Cu2SnS3(010)/hexagonal CdSe(11-20) heterointerface by ML-r2SCAN+rVV10 with HSE06 band edges => valence-band edge of Cu2SnS3 above that of CdSe 0.78 eV
NiFe2O4(100) [spinel (110)]/GdScO3(001) heterointerface by ML-r2SCAN+rVV10 with HSE06 band edges (remark: 4f levels left out) => valence-band edge of NiFe2O4 above that of GdScO3 1.16 eV
Fm-3m ScN(100) on F-43m GaAs(100) by ML-r2SCAN+rVV10 with HSE06 band edges => valence-band edge of ScN above that of GaAs -0.76 eV
Gd2O3(110)/NdSF(001) heterointerface by ML-r2SCAN+rVV10 with HSE06 band edges (remark: 4f levels left out) => valence-band edge of Gd2O3 above that of NdSF -1.04 eV
Cu2CdSiTe4(001)/BaAl2Te4(100) heterointerface by ML-r2SCAN+rVV10 with HSE06 band edges => valence-band edge of Cu2CdSiTe4 above that of BaAl2Te4 1.40 eV
SiC(111)B [F-43m]/BaSnO3(100) heterointerface by ML-r2SCAN+rVV10 with HSE06 band edges => valence-band edge of SiC above that of BaSnO3 1.98 eV
YScO3(100)/HfGeTe4(010) heterointerface by ML-r2SCAN+rVV10 with HSE06 band edges => valence-band edge of YScO3 above that of HfGeTe4 -2.57 eV
MgSe(100)/NaBiO3(0001) heterointerface by ML-r2SCAN+rVV10 with HSE06 band edges => valence-band edge of MgSe above that of NaBiO3 2.50 eV
rhombohedral LaAlO3(01-12)/NiBr2(0001) heterointerface by ML-r2SCAN+rVV10 with HSE06 band edges => valence-band edge of LaAlO3 above that of NiBr2 1.19 eV
LaFeO3(100)/trigonal SiO2(10-10) heterointerface, lattice match 2 by ML-r2SCAN+rVV10 with HSE06 band edges => valence-band edge of LaFeO3 above that of SiO2 2.23 eV
MgF2(100)/LaP(100) heterointerface by ML-r2SCAN+rVV10 with HSE06 band edges => valence-band edge of MgF2 above that of LaP -6.83 eV
Pnma YScO3(100) on P42/mnm SnO2(100) by ML-r2SCAN+rVV10 with HSE06 band edges => valence-band edge of YScO3 above that of SnO2 0.09 eV